Surrogate-model predictions for real and hypothetical materials:

According to ML-r2SCAN, InP$_{4}$N$_{7}$ [Pmn2$_{1}$, #31] has a total (electronic + ionic) dielectric constant of 16. At the ML-r²SCAN and PBEsol+U level, Cu$_{2}$HgTiSe$_{4}$ [I$\bar{4}$2m, #121] shows a total (electronic + ionic) dielectric constant of 20. At the ML-r2SCAN level, AgAuCr$_{2}$Se$_{4}$ [P$\bar{6}$m2, #187] shows a total (electronic + ionic) dielectric constant of 11. According to ML-r²SCAN and r²SCAN+rVV10, K$_{4}$LiZn$_{2}$As$_{3}$ [P4/mmm, #123] has a total (electronic + ionic) dielectric constant of 10. According to ML-r2SCAN, LaAlTiO$_{5}$ [Pbam, #55] has a total (electronic + ionic) dielectric constant of 22. According to ML-r²SCAN+rVV10, ordered MgTe$_{0.5}$Se$_{0.5}$ [R3m, #160] has a total (electronic + ionic) dielectric constant of 7. According to ML-r2SCAN, TcSb [P2$_{1}$3, #198] has a total (electronic + ionic) dielectric constant of 41. According to ML-r²SCANh, Mg$_{2}$CdSe$_{3}$ [Cc, #9] has a total (electronic + ionic) dielectric constant of 7. According to ML-r²SCAN and HSE06, Nd4MnOS6 [P63mc] has a total (electronic + ionic) dielectric constant of 22. At the ML-r2SCAN level, Y$_{7}$InV$_{8}$O$_{32}$ [I$\bar{4}$, #82] shows a total (electronic + ionic) dielectric constant of 17. At the ML-r2SCAN level, MgSc$_{4}$Se$_{7}$ [P31m, #157] shows a total (electronic + ionic) dielectric constant of 20. At the ML-r²SCAN+U level, TiNb$_{4}$GeO$_{14}$ [P2$_{1}$/m, #11] shows a total (electronic + ionic) dielectric constant of 42.